Estimates from a network trained on simulations (not simulated directly):

At the ML-r²SCAN level, Rh$_2$Ge$_3$S$_3$ (R$\bar{3}$, rhombohedral) shows a hole effective mass of 0.202 mₑ. According to ML-r²SCAN, Ra$_2$LaAg$_5$S$_6$ (C2/m, monoclinic) (remark: without LO-TO splitting) has a highest optical phonon frequency at Γ of 320 1/cm. At the ML-HSE06, on the structure from r2SCAN+U level, Li2PuMo2O10 (P-1) shows an ε$_∞$ of 3.24. At the ML-r²SCAN level, ZrMn2FeAu4 (P-1) shows a shear modulus of 39.5 GPa. According to ML-r2SCAN with hybrid band edges, a-Hf$_2$La$_2$O$_7$/InGaAs$_2$ (remark: a learned potential made the glass; this method failed a lab check) has a CBM of the insulator relative to the semiconductor of 2.89 eV. At the ML-r²SCAN level, the NbIn/a-HfO$_2$ interface (remark: a learned potential made the glass; this method failed a lab check) shows an effective work function of the metal on the dielectric of 4.00 eV. At the ML-DD-RSH-CAM level, a Mg dopant on a Ga site in Ag$_2$GaAlS$_4$ (I$\bar{4}$, tetragonal) (remark: further charges may be stable) shows a (0/-) CTL above the VBM of 0.44 eV. At the ML-r²SCAN level, Li2SrTiSe4 (I-42m) shows a K$_0$ of 36.7 GPa. At the ML-r2SCAN+rVV10 level, Zn$_2$K$_2$Al$_7$P$_9$ (Imm2, orthorhombic) shows a formation energy per atom of -0.65 eV per atom. According to ML-r2SCAN+rVV10, a-Ge$_{29}$Sb$_{29}$P$_{24}$S$_{18}$ (remark: a learned potential made the glass) has a material density of 4.61 g/cm^3. According to ML-r²SCAN, BaCa$_2$Ga (Cmcm, orthorhombic) has a plasma energy ħω_p of 1.66 eV. According to ML-r²SCAN, Co$_{83}$B$_{17}$ metallic glass (remark: a learned potential made the glass) has a material density of 8.48 g/cm^3. According to ML-r²SCAN, Cr$_2$SiBiPO$_{12}$ (Pc, monoclinic) has an estimated VBM–CBM gap of 2.41 eV. At the ML-r²SCAN level, Ca4Cu3Zn (P4/mmm) shows a K$_0$ of 39.9 GPa. According to ML-r²SCAN, Sc$_3$ZrIn$_2$Ga$_2$ (310) (Pn$\bar{3}$m, cubic) has an E$_{surf}$ of 1.33 J m⁻². At the ML-r²SCAN level, the Pt$_3$W/a-ZrO$_2$ interface (remark: a learned potential made the glass; this method failed a lab check) shows an effective work function of the metal on the dielectric of 4.72 eV. According to ML-r²SCAN, SrAl4O7 (Pnma) has a shear modulus of 36.6 GPa. According to ML-r2SCAN with HSE06 band edges, VPt3 on ZnS(001) (remark: this method failed a lab check) has an n-SBH of 1.40 eV. According to ML-r2SCAN and r2SCAN+rVV10, Cd$_3$Te$_2$S (Cc, monoclinic) has an ε$_∞$ of 7.01. At the ML-r²SCAN level, the crystalline TaRhC$_2$/a-HfSiO$_4$ interface, interfacial oxygen 7 nm⁻² (remark: a learned potential made the glass) shows a work per unit area to separate the interface without relaxation of 1.37 J m⁻². According to ML-r²SCAN, an amorphous SiO$_2$/HfO$_2$ stack with an oxide layer whose cations are 75% vanadium and 25% radium (remark: a learned potential made the glass; this method failed a lab check; the HfO2 is largely crystalline) has a V$_{th}$ shift of -0.601 V. At the ML-r2SCAN+rVV10 level, Fm-3m PbSe(110) on P42/mnm SnO2(100) (remark: this method failed a lab check) shows an interface separation energy of 0.64 J m⁻². According to ML-r²SCAN, Pd3SnS8 (P21/c) has an estimated VBM–CBM gap of 0.30 eV. According to ML-r²SCAN, Pb$_4$Hf$_3$TiO$_{12}$ (Cm, monoclinic) (remark: without LO-TO splitting) has a highest optical phonon frequency at Γ of 785 1/cm.